formula	space group	case	theory	remark	result
LiAlSi2N4	Pc	(001) facet	ML-DFT-r2SCAN	-	surface formation energy 2.34 J m-2
β-Al0.25In0.5Ga1.25O3/β-In0.5Ga1.5O3 on β-Ga2O3(010)	-	-	an ML model of a dielectric-dependent hybrid+SOC	this method failed a lab check	valence-band offset (β-Al0.25In0.5Ga1.25O3 minus β-In0.5Ga1.5O3) 0.10 eV
Si	I4_1/amd	dilute W solute	ML-DFT-r2SCAN	-	dissolution energy from the elemental solute 1.57 eV
Ba7CaNi8O16	Pm	-	ML-DFT-HSE06	-	predicted VBM–CBM gap 2.90 eV
K6Na2P4H9O3	P1	V_O migration, ion charge: -2, path: the easiest	ML-HSE06 on a learned potential's paths	-	E_m 0.88 eV
argyrodite-type Ag7TaS6	Pc	neutral point defect V_Ag, Ag-rich chemical potentials	ML-DFT-r2SCAN	-	formation energy E_f 0.68 eV
a-Si0.47Ta0.35Sb0.18	-	-	ML-r²SCAN+rVV10	a learned potential made the glass	density 9.11 g/cm3
Ba5Sb2O2	P4/mmm	-	ML-r²SCAN+rVV10	without LO-TO splitting	maximum zone-center phonon frequency (no LO-TO splitting) 335 cm⁻¹
SrGaGe	P6_3/mmc	(10-14) facet	ML-RPBE	-	E_ads(H) from RPBE -0.18 eV
LiCd2AlZrP4	C2	(021) facet	ML-DFT-r2SCAN	-	surface formation energy 0.72 J m-2
La22V8Sn7C14	P-31m	-	ML-DFT-r2SCAN	-	Drude plasma energy ħΩ_p 1.41 eV
bcc Nb(100)/monoclinic Y2GeO5(110)	-	-	ML-r²SCAN+rVV10 with HSE06 band edges	this method failed a lab check	electron Schottky barrier 1.25 eV
Ca3HfSi2O9	P-1	-	ML-DFT-r2SCAN	-	total (electronic + ionic) dielectric constant 11.8
Rh(100)–GeS monolayer interface	-	-	ML-r²SCAN+rVV10	-	unrelaxed work of separation W_sep 3.80 J m-2
ReI3	R-3m	-	ML-r²SCAN and HSE06	-	total (electronic + ionic) dielectric constant 6.49
MoAu6In	P4/mmm	-	ML-DFT-r2SCAN	-	G-modulus 25.1 GPa